Surrogate-model predictions

orthorhombic Nb<sub>2</sub>C(100) on orthorhombic BaGeO<sub>3</sub>(001) was studied in surrogate r2SCAN+rVV10 (remark: this method failed a lab check: work of separation), where its work of separation equals 1.41 J/m².